DyCd$_{5}$ in No. 65 was studied in ML-r2SCAN (remark: 4f levels left out), where its estimated band gap equals 0.00 eV. Within ML-r2SCAN+U, BaSrCu$_{2}$O$_{4}$ in No. 134 is found to have an estimated band gap of 0.63 eV. Within ML-r2SCAN, RaNb2Si4O14 in Pc is found to have an estimated band gap of 4.07 eV. Ti$_{3}$NiZn$_{2}$ in No. 160 was studied in ML-r2SCAN+rVV10, where its estimated band gap equals 0.00 eV. PtIn$_{3}$Si$_{2}$ in No. 65 was studied in ML-r2SCAN, where its estimated band gap equals 0.00 eV. Within ML-r2SCAN, Y$_{2}$PdIn$_{3}$ in No. 8 is found to have an estimated band gap of 0.00 eV. La$_{3}$SbAsO in No. 71 was studied in ML-r2SCAN+rVV10, where its estimated band gap equals 0.00 eV. Sc2HfO3 in P-3m1 was studied in ML-r2SCAN+rVV10, where its estimated band gap equals 0.00 eV.